Ca(111)/La2O3(0001) stack by ML-r²SCAN+rVV10 (remark: this method failed a lab check) → work of separation 0.9 J/m²